Estimated by a model fitted to DFT

1. zinc-blende SiGe, substitutional P on the Si site and substitutional Sn on the Si site on neighbouring sites, an ordered alloy: surrogate HSE06 complex binding energy for total charge +1 0.03 eV
2. wurtzite GaN, substitutional Hf on the Ga sublattice paired with Re on the Ga site: ML-estimated HSE06 fixed-charge binding energy (q = +2) -0.21 eV
3. α-Al2O3 (space group R-3c), nearest-neighbour configuration of interstitial C and one H atom in an interstitial position: ML-predicted HSE06 Fermi-level-dependent binding energy at the valence band's top -1.14 eV
4. monoclinic ZrO2, Nb_Zr substitutional defect adjacent to Ni at an interstitial site: ML-estimated HSE06 binding energy of the complex formed via Nb_Zr(+1) + Ni_i(0) → Nb_Zr–Ni_i(+1) 0.32 eV
5. AlN (space group P63mc), Mn interstitial [0], wurtzite: ML-r2SCAN migration barrier 1 eV
6. bulk 2H-MoS2, 1NN complex of I substituting for S with a single Mo vacancy: ML-estimated HSE06 pair binding energy (I_S(+1) + v_Mo(-2) → I_S–v_Mo(-1)) 1.81 eV
7. 3C-SiC (space group F-43m), Cl on C's site next to P on Si's site: ML-HSE06 (remark: shallow levels aren't counted) ε(+3/+2) referenced to the valence band edge 0.47 eV
8. quartz-type GeO2, B_Ge-Ni_Ge complex: ML-predicted HSE06 (remark: shallow levels aren't counted) transition level above valence band (+2/+1) 0.04 eV
9. cubic Y2O3 (space group Ia-3), complex of a Nb_Y substitution and an oxygen atom at an interstitial site: estimated HSE06 (remark: shallow levels aren't counted) thermodynamic 0/-1 level above the valence band 4.09 eV
10. α-quartz SiO2 (space group P3221), Ge on the Si site paired with substitutional Sc on the Si sublattice: surrogate HSE06 (remark: shallow levels aren't counted) location of ε(0/-1) above the valence band edge 1.52 eV
11. bixbyite In2O3, Mg substituting for In immediately neighbouring interstitial Cu: ML-predicted HSE06 (remark: shallow levels aren't counted) E(+1/0) − E_VBM 2.01 eV
12. β-Ga2O3, Na_i interstitial beside substitutional Hf on the Ga sublattice: ML-predicted HSE06 binding energy in the neutral charge state -0.34 eV
13. β-Si3N4, Fe in place of one Si atom paired with Sn in place of one Si atom: estimated HSE06 charge-conserving binding energy for Fe_Si(-2) + Sn_Si(0) → Fe_Si–Sn_Si(-2) 0.11 eV
14. monoclinic HfO2, Lu substituting for Hf in the first coordination shell of Mg substituting for Hf: ML-HSE06 (remark: shallow levels aren't counted) +2/+1 level, VBM-referenced 0.17 eV
15. HfZrO4 (space group Pc), B on Hf's site next to Ca on Hf's site, an ordered alloy: ML-estimated HSE06 binding energy of the neutral pair 1.45 eV
16. La2O3 (space group P-3m1), Cl_i in charge state +3, hexagonal: ML-HSE06 diffusion barrier 1.71 eV